Throughout this document, values are a machine-learned model's estimates of what the named functional would produce, not calculations or measurements. Some random noise has been added.

Result for an extra Ti atom between lattice sites and Pt occupying one Si site side by side in Si, ML-estimated HSE06 level, neutral-pair binding energy (positive when the pair is more stable than its separate neutral parts): 2.1 eV.
If you need the pair binding energy (energy of the isolated neutral defects minus that of the neutral pair) for the nearest-neighbour pair of one P atom in place of a host Ge atom and interstitial F in SiGe, ML-estimated HSE06 gives about 1.53 eV.
ML-estimated HSE06 puts the binding energy (energy released when two neutral defects form a neutral pair) for a substitutional S atom and Ba substituting for Ge in adjacent positions in the germanium lattice at 2.5 eV.
If you need the cluster binding energy (isolated neutral vacancy and dopants minus the neutral cluster) for a dopant-vacancy complex of composition AlSe3V in silicon, ML-estimated HSE06 gives 8.7 eV.
The incremental interstitial binding energy for an interstitial Au atom held at a vacancy whose nearest neighbours include two Ge in silicon (remark: all defects neutral), according to ML-estimated HSE06, is 5.7 eV.
When a defect pair in silicon with Sc substituting for Si next to the Cl_Si substitutional defect is treated with ML-estimated HSE06, the pair binding energy (neutral charge states, negative if unbound) is 3.2 eV.
The short answer is that the ML-estimated HSE06 defect-pair binding energy (all species neutral, positive for attraction) for substitutional S paired with Li substituting for Si at nearest-neighbour distance in Si (Fd-3m) is 3.3 eV.
Modelling the first-neighbour pair formed by one W atom in an interstitial position and C at a site normally held by Si in SiGe (remark: all defects neutral) with ML-estimated HSE06, one finds that the pairwise binding energy is 0.60 eV.
Within ML-estimated HSE06, the binding energy of the added interstitial for Pd at an interstitial site attached to a vacancy whose nearest neighbours include two Sn in Ge (remark: all defects neutral) comes to about 2.6 eV.
The short answer is that the ML-estimated HSE06 association energy (energy released on pairing, with all species neutral) for a pair of adjacent defects in silicon comprising an extra Cu atom between lattice sites and substitutional Sn on the Si site is about 0.16 eV.
We consider a single NV defect in silicon with an extra Cr atom between lattice sites attached (remark: all defects neutral), for which the ML-estimated HSE06 incremental interstitial binding energy is 2.99 eV.
For reference, the ML-estimated HSE06 pairwise binding energy for interstitial Fe adjacent to Pt occupying one Ge site in SiGe, ordered as zinc blende (the real alloy is random) (remark: all defects neutral) is 1.5 eV.
What does ML-estimated HSE06 give for the neutral binding energy (referenced to the two isolated neutral defects, positive if pairing is favoured) of the Na_i defect paired with the B interstitial at nearest-neighbour distance in silicon? about 1.93 eV.
If ML-estimated HSE06 is used for the Nb interstitial paired with one Al atom in an interstitial position at nearest-neighbour distance in Si (Fd-3m) (remark: all defects neutral), the resulting defect-defect binding energy is about 1.2 eV.
ML-estimated HSE06 puts the pair binding energy for one Au atom in an interstitial position as a nearest neighbour of O at a site normally held by Si in SiGe (remark: all defects neutral) at 2.61 eV.
Next is the first-neighbour pair formed by a single Ga atom replacing Si and Sb occupying one Ge site in SiGe, where ML-estimated HSE06 puts the pair binding strength (energy by which the neutral pair lies below its separate neutral constituents) at about 1.4 eV.
Based on ML-estimated HSE06, the stepwise interstitial binding energy for the N_i defect added to the vacancy-centred Be2V cluster in Si (remark: all defects neutral) is estimated at 4.5 eV.
The value we adopt for the ML-estimated HSE06 defect-pair binding energy (all species neutral, positive for attraction) of the nearest-neighbour pair of one Zn atom in an interstitial position and C at an interstitial site in Si (Fd-3m) is 1.7 eV.
